Estimates for ideal, clean interfaces

compound & theory & remark & work of separation [J/m²] \\
\hline
tetragonal Pt$_{2}$Si(100)/orthorhombic P$_{2}$O$_{5}$(100) junction & ML-predicted r²SCAN+rVV10 & this method failed a lab check: work of separation & 0.23 \\
cubic PbF$_{2}$(110)/rhombohedral NaHF$_{2}$(01$\bar{1}$2) junction & ML-predicted r²SCAN+rVV10 & - & 0.38 \\
rhombohedral perovskite LaCuO$_{3}$(10$\bar{1}$4)/cubic GaN(110) junction & ML-predicted r²SCAN+rVV10 & this method failed a lab check: work of separation & 2.31 \\
orthorhombic MoO$_{3}$(100)/tetragonal NaMgAs(101) junction & ML-predicted r²SCAN+rVV10 & - & 0.96 \\
rhombohedral NaYS$_{2}$(0001)/trigonal Mg$_{3}$Sb$_{2}$(0001) junction & ML-predicted r²SCAN+rVV10 & - & 0.82 \\
tetragonal Ba$_{2}$Nb$_{5}$O$_{9}$(001)/hexagonal MoP(0001) junction & ML-predicted r²SCAN+rVV10 & - & 2.36 \\
orthorhombic YSi(010)/B3 BeTe(110) junction & ML-predicted r²SCAN+rVV10 & this method failed a lab check: work of separation & 0.87 \\
cubic YIr$_{2}$(110)/hexagonal TaSi$_{2}$(10$\bar{1}$0) junction & ML-predicted r²SCAN+rVV10 & - & 4.94 \\
F-43m NbRuSb(100) on P4/nmm BaZrN2(001) & ML-predicted r²SCAN+rVV10 & - & 1.76 \\
film of Rh(111) on B-ended W$_{2}$B(001) & ML-predicted r²SCAN+rVV10 & this method has passed no lab check, and failed one on pairs that react & 4.95 \\
cubic LaPt$_{2}$(111)/L12 VRh$_{3}$(110) junction & ML-predicted r²SCAN+rVV10 & - & 3.67 \\
rhombohedral Y$_{2}$C(0001)/orthorhombic Ba$_{2}$ZnAs$_{2}$(110) junction & ML-predicted r²SCAN+rVV10 & this method failed a lab check: work of separation & 0.91 \\
Pt3Sn(111) on Sr2TiO4(001) (K2NiF4 structure) & ML-predicted r²SCAN+rVV10 & this method failed a lab check: a work of adhesion's change between two substrates & 1.04 \\
P4/mmm FePt(101) on Fm-3m Ca(110) & ML-predicted r²SCAN+rVV10 & - & 2.55 \\
Au(001) on YSi(010) (CrB structure) & ML-predicted r²SCAN+rVV10 & this method has passed no lab check, and failed one on pairs that react & 2.6 \\
hexagonal AuSn(10$\bar{1}$0)/tetragonal SrS$_{2}$(112) junction & ML-predicted r²SCAN+rVV10 & this method failed a lab check: work of separation & 0.8 \\